melt-quenched amorphous Ge$_{0.57}$Lu$_{0.29}$Hf$_{0.14}$O$_{1.49}$N$_{0.24}$ by ML-r²SCAN with HSE06's shift (remark: a learned potential made the glass; this method failed a lab check) => predicted Tauc gap 4.06 eV
melt-quenched amorphous SiO$_{2}$–P$_{2}$O$_{5}$–La$_{2}$O$_{3}$ (75.8 mol% SiO$_{2}$, 16.8 mol% P$_{2}$O$_{5}$, 7.5 mol% La$_{2}$O$_{3}$) by ML-r²SCAN with HSE06's shift (remark: a learned potential made the glass; this method failed a lab check) => predicted Tauc gap 6.83 eV
melt-quenched amorphous La$_{2}$O$_{3}$–SiO$_{2}$–ZrO$_{2}$ (55 mol% La$_{2}$O$_{3}$, 24.8 mol% SiO$_{2}$, 20.2 mol% ZrO$_{2}$) by ML-r²SCAN with HSE06's shift (remark: a learned potential made the glass; this method failed a lab check) => predicted Tauc gap 5.30 eV
amorphous Hf75Al25 oxynitride with 15% N by ML-r²SCAN with HSE06's shift (remark: a learned potential made the glass; this method failed a lab check) => predicted Tauc gap 4.27 eV
melt-quenched amorphous SiO$_{2}$–ZnO–TiO$_{2}$ (41 mol% SiO$_{2}$, 32 mol% ZnO, 27 mol% TiO$_{2}$) by ML-r²SCAN with HSE06's shift (remark: a learned potential made the glass; this method failed a lab check) => predicted Tauc gap 4.47 eV
melt-quenched amorphous Ta$_{2}$O$_{5}$–SiO$_{2}$ (35.1 mol% Ta$_{2}$O$_{5}$, 64.9 mol% SiO$_{2}$) by ML-r²SCAN with HSE06's shift (remark: a learned potential made the glass; this method failed a lab check) => predicted Tauc gap 5.07 eV
melt-quenched amorphous Al$_{2}$O$_{3}$–MgO–TiO$_{2}$–B$_{2}$O$_{3}$ (42.3 mol% Al$_{2}$O$_{3}$, 33.6 mol% MgO, 20.4 mol% TiO$_{2}$, 3.6 mol% B$_{2}$O$_{3}$) by ML-r²SCAN with HSE06's shift (remark: a learned potential made the glass; this method failed a lab check) => predicted Tauc gap 4.47 eV
melt-quenched amorphous Ta$_{2}$O$_{5}$–Sc$_{2}$O$_{3}$ (64 mol% Ta$_{2}$O$_{5}$, 36 mol% Sc$_{2}$O$_{3}$) by ML-r²SCAN with HSE06's shift (remark: a learned potential made the glass; this method failed a lab check) => predicted Tauc gap 4.80 eV
melt-quenched amorphous SiO$_{2}$–Al$_{2}$O$_{3}$–HfO$_{2}$–Ga$_{2}$O$_{3}$ (64.3 mol% SiO$_{2}$, 11.1 mol% Al$_{2}$O$_{3}$, 18.7 mol% HfO$_{2}$, 5.8 mol% Ga$_{2}$O$_{3}$) by ML-r²SCAN with HSE06's shift (remark: a learned potential made the glass; this method failed a lab check) => predicted Tauc gap 6.07 eV
melt-quenched amorphous Se$_{34}$Ge$_{25}$As$_{22}$S$_{19}$ by ML-r²SCAN with HSE06's shift (remark: a learned potential made the glass; this method failed a lab check) => predicted Tauc gap 1.49 eV
amorphous Ni34Ga14Se52 by ML-r²SCAN with HSE06's shift (remark: a learned potential made the glass; this method failed a lab check) => predicted Tauc gap 1.70 eV
amorphous N60Ti40 oxide by ML-r²SCAN with HSE06's shift (remark: a learned potential made the glass; this method failed a lab check) => predicted Tauc gap 3.90 eV
melt-quenched amorphous As$_{50}$Se$_{37}$Te$_{13}$ by ML-r²SCAN with HSE06's shift (remark: a learned potential made the glass; this method failed a lab check) => predicted Tauc gap 1.15 eV
melt-quenched amorphous Si$_{0.52}$Al$_{0.27}$Zr$_{0.21}$O$_{1.07}$N$_{0.53}$ by ML-r²SCAN with HSE06's shift (remark: a learned potential made the glass; this method failed a lab check) => predicted Tauc gap 4.02 eV
melt-quenched amorphous Si$_{0.79}$Zr$_{0.21}$O$_{1.33}$N$_{0.44}$ by ML-r²SCAN with HSE06's shift (remark: a learned potential made the glass; this method failed a lab check) => predicted Tauc gap 4.26 eV
amorphous Si79B13Sr8 oxide by ML-r²SCAN with HSE06's shift (remark: a learned potential made the glass; this method failed a lab check) => predicted Tauc gap 7.22 eV